Machine-learning estimates, not calculations

zinc-blende Si0.5Ge0.5, pair made of a vanadium substitutional on Ge and a Si vacancy, ordered alloy phase; surrogate HSE06 (remark: shallow levels aren't counted); (0/+1) CTL above the VBM 0.03 eV
α-Al2O3, nearest-neighbour pair of an extra Cu atom between lattice sites and a single Ni interstitial; surrogate HSE06; binding energy at E_F = the valence band's top -2.45 eV
zinc-blende GaAs, nearest-neighbour configuration of interstitial H and the F interstitial; ML-estimated HSE06; binding energy of the neutral pair 2.2 eV
bixbyite In2O3, S on O's site next to interstitial F; ML-predicted HSE06 (remark: shallow levels aren't counted); E(+1/-1) − E_VBM 2.07 eV
wurtzite GaN in P63mc, defect pair of an interstitial vanadium atom and a P-for-Ga substitution; ML-predicted DFT-HSE06; pair binding energy (isolated defects minus complex) for neutral pair from neutral constituents 1.77 eV
Ge in No. 227, germanium-vacancy-assisted migration of germanium-site vanadium, diamond-cubic, singly negative; ML-estimated r2SCAN; migration barrier 1.4 eV
zinc-blende ZnSe, Ru_int(+1); ML-predicted r2SCAN; rate-limiting migration barrier 0.59 eV
crystalline InGaZnO4, with Ga and Zn ordered in rows, V_Zn defect as a nearest neighbour of a vacant Ga site; ML-estimated HSE06; energy gain upon v_Ga(0) + v_Zn(-1) → v_Ga–v_Zn(-1) 1.05 eV
silicon, first-neighbour pair formed by Ge at a site normally held by Si and a single Mn interstitial; estimated HSE06 (remark: shallow levels aren't counted); transition level above valence band (+2/+1) 0.34 eV
c-BN, Nb atom occupying a B site next to interstitial Cr; ML-HSE06; complex binding energy with E_F at the valence band's top -1.81 eV
monoclinic HfO2, complex of a Be_Hf substitution and silicon at an oxygen site; ML-predicted HSE06; binding energy (positive if they attract) (Be_Hf(0) + Si_O(+6) → Be_Hf–Si_O(+6)) 4.04 eV
4H-SiC, mobile interstitial Nb in the 0 charge state; surrogate r2SCAN; migration enthalpy 2.31 eV
monoclinic ZrO2, one Sn atom in place of a host Zr atom in the first coordination shell of Na substituting for Zr; ML-predicted HSE06; pair binding energy at total charge 0 0.73 eV
rhombohedral LaAlO3, nearest-neighbor pair of Zn at an Al site and Sc replacing a La atom; ML-HSE06; binding energy when E_F lies at the valence band's top 0.16 eV
β-Ga2O3, Ba(i) [+2]; ML-predicted HSE06; migration barrier 1.23 eV
HfSiO4, Sb_int in the +1 charge state, zircon-type; ML-HSE06; migration energy 0.62 eV